Machine-learning estimates, not calculations

| formula | theory | remark | work of separation W$_{sep}$ [J/m^2] |
|---|---|---|---|
| cubic Laves phase ScNi$_2$(110)/cubic Laves phase ZrW$_2$(110) interface | surrogate r²SCAN+rVV10 | - | 4.77 |
| rock-salt InTe(100)/hexagonal MgB$_2$(10$\bar{1}$1) interface | surrogate r²SCAN+rVV10 | - | 1.32 |
| rhombohedral MgAl$_2$Se$_4$(0001)/4H-CdBr$_2$(0001) interface | surrogate r²SCAN+rVV10 | - | 0.23 |
| orthorhombic Cu$_3$Sn(100)/fcc Rh(100) interface | surrogate r²SCAN+rVV10 | - | 3.85 |
| monoclinic CuAl(11$\bar{2}$)/half-Heusler ZrCoBi(110) interface | surrogate r²SCAN+rVV10 | this method failed a lab check: work of separation | 2.42 |
| hexagonal Hf$_5$Ge$_3$(10$\bar{1}$1)/fluorite ThO$_2$(110) interface | surrogate r²SCAN+rVV10 | this method failed a lab check: work of separation | 1.72 |
| Pm-3m TmAu(110) on I4/mmm CsAuCl3(001) | surrogate r²SCAN+rVV10 | this method failed a lab check: work of separation | 1.15 |
| tetragonal Sn(100)/anti-ThCr2Si2-type Gd$_2$BiO$_2$(001) interface | surrogate r²SCAN+rVV10 | - | 1.78 |